Surrogate-model predictions

compound & symmetry & system & theory & result \\
\hline
wurtzite GaN & - & fluorine–hafnium complex (F(N)–Hf(Ga)) & ML-predicted HSE06 & E_b (> 0 is attractive) for F(N)⁺² + Hf(Ga)⁺¹ ⇌ (F(N)–Hf(Ga))⁺³ -1.07 eV \\
HfZrO₄ (hafnium zirconium oxide) & No. 7 & beryllium–manganese complex (Be(Zr)–Mnᵢ), alloy in an ordered configuration & estimated HSE06 & E_b (> 0 is attractive) for Be(Zr)⁻² + Mnᵢ⁺² ⇌ (Be(Zr)–Mnᵢ)⁰ 2.42 eV \\
C-type Y₂O₃ & - & magnesium–niobium complex (Mg(Y)–Nb(Y)) & surrogate HSE06 & E_b (> 0 is attractive) for Mg(Y)⁻¹ + Nb(Y)⁺² ⇌ (Mg(Y)–Nb(Y))⁺¹ 0.77 eV \\
4H-SiC & - & zinc–iron complex (Zn(Si)–Feᵢ) & ML-estimated HSE06 & E_b (> 0 is attractive) for neutral defects 3.8 eV \\
β-Ga2O3 & C2/m & Mg on Ga's site next to interstitial Cr & ML-predicted HSE06 & E_b (> 0 is attractive) for Mg(Ga)⁻¹ + Crᵢ⁺² ⇌ (Mg(Ga)–Crᵢ)⁺¹ 1.17 eV \\
rhombohedral perovskite AlLaO₃ & - & germanium–nickel complex (Ge(Al)–Ni(La)) & estimated HSE06 & E_b (> 0 is attractive) for neutral defects 4.29 eV \\
alpha-quartz SiO₂ & No. 154 & beryllium–copper complex (Be(Si)–Cuᵢ) & ML-predicted HSE06 & E_b (> 0 is attractive) for Be(Si)⁻² + Cuᵢ⁺¹ ⇌ (Be(Si)–Cuᵢ)⁻¹ 3.26 eV \\
rutile SnO₂ & No. 136 & strontium–carbon complex (Sr(Sn)–Cᵢ) & estimated HSE06 & E_b (> 0 is attractive) for Sr(Sn)⁻¹ + Cᵢ⁺⁴ ⇌ (Sr(Sn)–Cᵢ)⁺³ 3.11 eV \\
wurtzite AlN & P63mc & B on Al's site next to Mn on Al's site & ML-HSE06 & E_b (> 0 is attractive) for B(Al)⁰ + Mn(Al)⁺¹ ⇌ (B(Al)–Mn(Al))⁺¹ 0.33 eV \\
diamond cubic Si & - & germanium–palladium complex (Ge(Si)–Pd(Si)) & ML-estimated HSE06 & E_b (> 0 is attractive) for neutral defects 0.1 eV \\
theta-Al₂O₃ & - & beryllium–sodium complex (Be(Al)–Naᵢ) & estimated HSE06 & E_b (> 0 is attractive) for neutral defects 6.56 eV \\
2H-WSe₂ & No. 194 & arsenic–hafnium complex (As(Se)–Hf(W)) & ML-HSE06 & E_b (> 0 is attractive) for As(Se)⁰ + Hf(W)⁰ ⇌ (As(Se)–Hf(W))⁰ 0.24 eV \\
rutile TiO₂ & - & iron–nitrogen complex (Fe(Ti)–N(O)) & estimated HSE06 & E_b (> 0 is attractive) for E_F at midgap -0.09 eV \\
wurtzite ZnO & P63mc & Ag on Zn's site next to La on Zn's site & surrogate HSE06 & E_b (> 0 is attractive) for E_F at the CBM 0.54 eV \\
MgO (magnesium oxide) & No. 225 & lithium–zinc complex (Li(Mg)–Zn(Mg)) & ML-predicted HSE06 & E_b (> 0 is attractive) for E_F at the CBM -0.1 eV \\
sinoite (Si₂N₂O) & - & calcium–oxygen complex (Ca(Si)–O(N)) & ML-estimated HSE06 & E_b (> 0 is attractive) for Ca(Si)⁻¹ + O(N)⁺¹ ⇌ (Ca(Si)–O(N))⁰ 2.52 eV \\
2H-WS2 & P63/mmc & In on W's site next to a vacancy of W & surrogate HSE06 & E_b (> 0 is attractive) for In(W)⁻² + V(W)⁻¹ ⇌ (In(W)–V(W))⁻³ 0.18 eV \\
InGaZnO₄ (indium gallium zinc oxide) & No. 10 & aluminum–iron complex (Al(In)–Feᵢ), alloy in an ordered configuration & surrogate HSE06 & E_b (> 0 is attractive) for E_F at the VBM 0.55 eV \\
HfO₂ (hafnium oxide) & No. 29 & beryllium–tungsten complex (Be(Hf)–W(Hf)) & ML-predicted HSE06 & E_b (> 0 is attractive) for neutral defects 4.97 eV \\
zinc-blende GaAs & - & carbon–lanthanum complex (C(As)–La(Ga)) & ML-HSE06 & E_b (> 0 is attractive) for E_F at the CBM 0.39 eV \\
hexagonal La2O3 & P-3m1 & Mn on La's site next to Sr on La's site & surrogate HSE06 & E_b (> 0 is attractive) for E_F at midgap 0.03 eV \\
monoclinic ZrO₂ & - & phosphorus–vacancy complex (P(O)–V(O)) & ML-predicted HSE06 & E_b (> 0 is attractive) for P(O)⁻¹ + V(O)⁻¹ ⇌ (P(O)–V(O))⁻² 0.19 eV \\
β-Si₃N₄ & No. 176 & magnesium–iron complex (Mg(Si)–Feᵢ) & surrogate HSE06 & E_b (> 0 is attractive) for Mg(Si)⁻¹ + Feᵢ⁺² ⇌ (Mg(Si)–Feᵢ)⁺¹ 2.72 eV \\
diamond-cubic Ge & - & tellurium–fluorine complex (Te(Ge)–Fᵢ) & surrogate HSE06 & E_b (> 0 is attractive) for E_F at midgap 0.79 eV \\
hexagonal BN & - & indium–hydrogen complex (In(B)–Hᵢ) & ML-predicted HSE06 & E_b (> 0 is attractive) for In(B)⁰ + Hᵢ⁻¹ ⇌ (In(B)–Hᵢ)⁻¹ 1.12 eV \\
zinc-blende GaP & No. 216 & tantalum–titanium complex (Ta(Ga)–Ti(Ga)) & ML-HSE06 & E_b (> 0 is attractive) for Ta(Ga)⁺¹ + Ti(Ga)⁰ ⇌ (Ta(Ga)–Ti(Ga))⁺¹ 0.3 eV \\
tetragonal SrTiO3 & I4/mcm & Zn on Sr's site next to interstitial Ni & ML-estimated HSE06 & E_b (> 0 is attractive) for Zn(Sr)⁰ + Niᵢ⁺¹ ⇌ (Zn(Sr)–Niᵢ)⁺¹ 0.7 eV \\
zinc-blende ZnS & No. 216 & chlorine–magnesium complex (Cl(S)–Mg(Zn)) & estimated HSE06 & E_b (> 0 is attractive) for E_F at the CBM 0.2 eV \\
α-quartz GeO2 & P3121 & Zr on Ge's site next to interstitial F & ML-predicted HSE06 & E_b (> 0 is attractive) for Zr(Ge)⁰ + Fᵢ⁺¹ ⇌ (Zr(Ge)–Fᵢ)⁺¹ 0.72 eV \\
zinc-blende InP & - & sulfur–yttrium complex (S(P)–Y(In)) & ML-HSE06 & E_b (> 0 is attractive) for neutral defects 0.15 eV \\
bixbyite In2O3 & Ia-3 & C on O's site next to Ca on In's site & estimated HSE06 & E_b (> 0 is attractive) for neutral defects 3.17 eV \\
cubic diamond (C) & - & magnesium–antimony complex (Mg(C)–Sb(C)) & ML-predicted HSE06 & E_b (> 0 is attractive) for neutral defects 6.46 eV \\